{"formula": "Au3Y2Ge", "sg": "Cm, No. 8", "xc": "ML-r²SCAN+rVV10, quasi-harmonic to first order", "mean linear thermal expansion at 300 K by r2SCAN [10⁻⁶/K]": 13}
{"formula": "omega-Hf", "case": "dilute Mn impurity", "xc": "ML-r²SCAN", "heat of solution from its element [eV]": 0.5}
{"formula": "YVO4 (110) with a tetragonal YSi2 (001) overlayer", "xc": "ML-r²SCAN+rVV10", "remark": "this method failed a lab check", "work of separation [J/m²]": 0.9}
{"formula": "C4H16Bi2O15Se", "sg": "C2/c", "xc": "ML-r²SCAN+rVV10", "hole mass [m_e]": 6}
{"formula": "Sc2Nb12Sb2Pt3S14", "sg": "C2/m", "case": "(110) surface", "xc": "ML-r²SCAN", "surface energy [J/m2]": 0.8}
{"formula": "TaN (11-20) [P-62m] with a NbRh3 (110) overlayer", "xc": "ML-r²SCAN+rVV10", "remark": "this method failed a lab check", "work of separation [J/m²]": 3.4}
{"formula": "TbInO3", "sg": "P63cm", "xc": "ML-HSE", "remark": "4f levels left out", "predicted band gap [eV]": 3.5}
{"formula": "a-AlDyO3/Ge stack", "xc": "ML-r²SCAN with hybrid band edges", "remark": "a learned potential made the glass; this method failed a lab check; 4f levels left out", "electron barrier [eV]": 2.8}
{"formula": "1L ZrS2 contacted by HfSiS", "xc": "ML-r²SCAN+rVV10", "unrelaxed work of separation [J/m²]": 0.3}
{"formula": "TcInZn7AlMg2", "sg": "I4/mmm, No. 139", "xc": "ML-r²SCAN", "bulk modulus [GPa]": 87}
{"formula": "ZnTl8Br4O3", "sg": "P1, No. 1", "xc": "an ML model of a calculation of effective masses (r²SCAN on HSE06's structure, without spin-orbit coupling)", "mean hole mass [mₑ]": 1.3}
{"formula": "IrRh2Mn", "sg": "P4/mmm, No. 123", "xc": "ML-r²SCAN", "bulk modulus [GPa]": 241}